1. SrBi2HfO6 in R3: ML-r²SCAN G-modulus 21 GPa